tetragonal Pt3Zr (P4/mmm), (001) surface plane by ML-DFT-r2SCAN → specific surface energy 2.11 J m⁻²
Ta3Co4Zn (P4/mmm), (001) surface by ML-DFT (LDA) → workfunction 4.60 eV
rhombohedral LiPaAsS4 (R-3), (10-17) surface plane by ML-DFT-r2SCAN → specific surface energy 0.28 J m⁻²
Y2MgZrO6 (P21/c) by ML-DFT-HSE06 → predicted bandgap energy 6.23 eV
monoclinic KVOF4 (P2_1/c), (010) surface plane, from the bulk band edges by ML-DFT-r2SCAN → ionization potential 8.65 eV
glassy Zr–Ta–Nb–O (12.4 at.% Zr, 11.5 at.% Ta, 6.4 at.% Nb and 69.7 at.% O) by ML-DFT-r2SCAN (remark: a learned potential made the glass) → ε_s 21.2
monoclinic Hf2FeP (P2_1/m), (100) surface plane by ML-DFT-r2SCAN → specific surface energy 1.82 J m⁻²
hexagonal Sr9Ca6Y3I6N11 (P-6m2) by ML-DFT-r2SCAN → formation energy from the elements -1.36 eV per atom
In0.625Al0.1875Ga0.1875P/HgS interface, (110) orientation, at the in-plane lattice constant of Al0.75Ga0.25As by ML-HSE06+SOC (remark: this method failed a lab check) → E_c(HgS) - E_c(In0.625Al0.1875Ga0.1875P) -1.33 eV
NaCl-type InTe(110)/orthorhombic Sb2Se3(100) interface by ML-r2SCAN+rVV10 with HSE06 band edges (remark: this method failed a lab check) → n-type barrier height 0.24 eV
monoclinic C6H8Cl2N4 (C2/c) by ML-r2SCAN+rVV10 → hole effective mass m_p* 5.2 m₀
cubic Rh7Bi (Fm-3m) by ML-DFT-r2SCAN → formation energy from the elements 0.05 eV per atom
a-AlNbO4–SiGe interface by ML-r2SCAN with hybrid band edges (remark: a learned potential made the glass; this method failed a lab check) → CBO (AlNbO4 relative to SiGe) 0.85 eV
Ca7ZrN6 (Pbcn) by ML-DFT-r2SCAN → formation energy from the elements -1.16 eV per atom
orthorhombic Mo5NiP2 (Pmmn) by ML-r2SCAN+rVV10 → ω_p 3.06 eV
orthorhombic gold(I,III) chloride (Cmce), at 300 K by ML-r2SCAN+rVV10 → k_L (no isotope scattering) 1.64 W/(m K)
tetragonal Yb2Sm3Rh19Au6 (I4/mmm) by ML-DFT-PBEsol → intrinsic resistivity at 300 K 36.1 micro-ohm cm
cubic Cu2AlGe (Fm-3m), (110) surface plane by ML-DFT-r2SCAN → specific surface energy 0.57 J m⁻²
Zn0.25Cd0.75Se/In0.625Al0.375As0.8125Sb0.1875 interface, (001) orientation, at the in-plane lattice constant of InP by ML-HSE06+SOC (remark: this method failed a lab check) → E_c(In0.625Al0.375As0.8125Sb0.1875) - E_c(Zn0.25Cd0.75Se) 0.32 eV
monoclinic CaZnSi2O6 (C2/c) by ML-HSE06 with spin-orbit coupling where it matters, over all directions → electron band mass 0.44 m₀
monoclinic silver metaphosphate (C2/m), neutral phosphorus vacancy (VP), P-rich by ML-DFT-r2SCAN → energy of formation 10.05 eV
Zn(0001) coating on zircon-type YPO4(100) by ML-r2SCAN+rVV10 with HSE06 band edges → n-type barrier height 3.29 eV
glassy GeTeSe (atomic ratio Ge:Te:Se = 37:37:26) by ML-r2SCAN with HSE06's shift (remark: a learned potential made the glass; this method failed a lab check) → predicted Tauc gap 0.69 eV
La2Hf2IrRhAu2 (Cmmm) by ML-DFT-r2SCAN → formation energy from the elements -0.80 eV per atom
hexagonal SrSnSb (P6_3/mmc), Sb/Sn site exchange, charge: 0 by ML-DFT-r2SCAN → total energy change on exchanging the positions of two nearby atoms 0.35 eV
monoclinic Y2Sc2In2SbAs3 (Cm), (001) surface plane by ML-DFT-r2SCAN → r²SCAN adsorption energy of H 0.03 eV
orthorhombic Ag2SO4(001) with a rhombohedral CuRhO2(01-12) overlayer, lattice match 2 by ML-r2SCAN+rVV10 (remark: this method failed a lab check) → work of separation per unit area 1.13 J m⁻²
glassy Si–Sr–O–N (24.4 at.% Si, 15.6 at.% Sr, 51.7 at.% O and 8.4 at.% N) by ML-DFT-r2SCAN (remark: a learned potential made the glass) → formation energy per atom (ΔE_f) -2.82 eV per atom
Si0.0625Ge0.9375/Si0.71875Ge0.28125 interface, (110) orientation, at the in-plane lattice constant of Si0.21875Ge0.78125 by ML-HSE06+SOC (remark: this method failed a lab check) → E_v(Si0.0625Ge0.9375) - E_v(Si0.71875Ge0.28125) 0.47 eV
NaPtScO4 (R3m) by ML-DFT-r2SCAN → formation energy from the elements -2.06 eV per atom
orthorhombic Ba2LuInSe5 (Cmc2_1) by ML-DFT-r2SCAN → high-frequency dielectric constant ε_∞ (r2SCAN) 6.14
triclinic AgAu2Cl8 (P-1) by ML-r2SCAN+rVV10 → shear modulus μ 6.4 GPa